Machine-learning estimates:

ML-r2SCAN+U+rVV10 run on Fr6Be4Br7F7 [I4/mmm] finished: effective mass of electrons = 0.39 m_0
ML-r²SCAN run on KCa2ReN4 [C2] finished: effective mass of electrons = 1.58 m_0
ML-r²SCAN run on La12TaSb3O28 [C2/m, No. 12] finished: effective mass of electrons = 1.05 m_0
ML-r²SCAN run on CsBePO3F2 [P2_13, No. 198] finished: effective mass of electrons = 0.50 m_0
ML-r²SCAN run on Fr8NpO6 [R-3, No. 148] finished: effective mass of electrons = 0.40 m_0
ML-r2SCAN+rVV10 run on Cs4Cd3Br10 [I4/mmm, No. 139] finished: effective mass of electrons = 0.33 m_0
ML-r²SCAN run on BHTe [Pbca, No. 61] finished: effective mass of electrons = 0.57 m_0
ML-r2SCAN+rVV10 run on Si15Ge15P4H28 [I4mm, No. 107] finished: effective mass of electrons = 0.57 m_0
ML-r2SCAN+rVV10 run on NaBiS2 [Fdd2, No. 43] finished: effective mass of electrons = 0.260 m_0
ML-r2SCAN+rVV10 run on Fr2KInBr6 [I4/m, No. 87] finished: effective mass of electrons = 0.49 m_0
ML-r²SCAN run on kasolite (PbUSiO6·H2O) finished: effective mass of electrons = 31 m_0
ML-r2SCAN+rVV10 run on C6H14N8NiO2 [P2_1/c, No. 14] finished: effective mass of electrons = 8.6 m_0
ML-r²SCAN run on Rb5Sb3Te5As2O30 [P312, No. 149] finished: effective mass of electrons = 0.56 m_0
ML-r²SCAN run on Lu2HgSiO6 [C2, No. 5] finished: effective mass of electrons = 0.60 m_0
ML-r²SCAN run on KTaB2O6 [Pna2_1, No. 33] finished: effective mass of electrons = 1.28 m_0
ML-r2SCAN+rVV10 run on C12H15BrN2F2S [P-1, No. 2] finished: effective mass of electrons = 6.5 m_0
ML-r²SCAN run on Na7Sn6F31 [R-3, No. 148] finished: effective mass of electrons = 0.74 m_0
ML-r2SCAN+rVV10 run on HgI [I4/mmm, No. 139] finished: effective mass of electrons = 0.32 m_0
ML-r²SCAN run on MgSO4 [I4_1/a, No. 88] finished: effective mass of electrons = 0.51 m_0
ML-r²SCAN run on Ga7BiO12 [P-1] finished: effective mass of electrons = 0.67 m_0
ML-r2SCAN+rVV10 run on Ga2Te2S [Imm2, No. 44] finished: effective mass of electrons = 0.31 m_0
ML-r2SCAN+rVV10, without spin-orbit coupling, over all directions run on CaZnSe2 [I-42d] finished: effective mass of electrons = 0.253 m_0
ML-r2SCAN+rVV10 run on Cs2K2MgNb2Cl16 [P3, No. 143] finished: effective mass of electrons = 9.1 m_0
ML-r²SCAN run on Nb2Pt3S8 [Pbam, No. 55] finished: effective mass of electrons = 0.64 m_0
ML-r2SCAN+rVV10, without spin-orbit coupling, over all directions run on YSc3WN6 [Cc, No. 9] finished: effective mass of electrons = 0.99 m_0
ML-HSE06 with spin-orbit coupling where it matters, over all directions run on MgBeHf2N4 [I-4] finished: effective mass of electrons = 0.51 m_0
ML-r²SCAN run on CoSn2O2F2 [Pnma, No. 62] finished: effective mass of electrons = 0.89 m_0
ML-r²SCAN run on SrS2O7 [P2_1/m, No. 11] finished: effective mass of electrons = 0.62 m_0
ML-r2SCAN+U run on Ca4VF10 [C2/m, No. 12] finished: effective mass of electrons = 0.74 m_0
ML-r²SCAN run on Ca7Si8O22(O2) [C2, No. 5] finished: effective mass of electrons = 2.40 m_0
ML-r2SCAN+U run on Ba2MgNpO6 [P21/c] finished: effective mass of electrons = 19.3 m_0
ML-r²SCAN run on K2Sr2Si2O7 [P-31m, No. 162] finished: effective mass of electrons = 0.47 m_0